ML estimates for real and hypothetical materials (not simulated directly).

At the ML-r2SCAN+rVV10 with HSE06 band edges level, Zn(0001) on Ga2O3(010) (β-gallia structure) shows a Schottky barrier height for electrons of 1.0 eV.

According to ML-r2SCAN+rVV10 with HSE06 band edges, the LiF (110) (rock salt type)–Mo (110) interface has a Schottky barrier height for electrons of 5.4 eV.